Bi3InMo2O12 (C2/c, no. 15) / ML-r2SCAN shifted to the HSE06 gap / refractive index at 589 nm (along c): 2.3
LiAu2USe4 (I222) / ML-r2SCAN+rVV10 shifted to the HSE06 gap / refractive index at 589 nm (along c): 3.2